Approximate values from a learned model for known or invented materials (not calculations)

Within ML-r²SCAN, a neutral vacancy on the N sublattice in rhombohedral MnNb8P4N7 [R-3m] is found to have a net moment change per monovacancy (ΔM_vac) of 0.012 Bohr magnetons. A neutral vacancy on the Pd sublattice in cubic Fe3Pd4Ge [Im-3m] was studied in ML-r²SCAN, where its net moment change per monovacancy (ΔM_vac) equals -0.029 Bohr magnetons. Within ML-r2SCAN+rVV10, a neutral vacancy on the Ag sublattice in orthorhombic Cs6Ag3Nb2PaTe8S4 [Fddd] is found to have a net moment change per monovacancy (ΔM_vac) of 0.719 Bohr magnetons. A neutral vacancy on the S sublattice in tetragonal Be4ZnS5 [I-4] was studied in ML-r²SCAN, where its net moment change per monovacancy (ΔM_vac) equals -0.002 Bohr magnetons.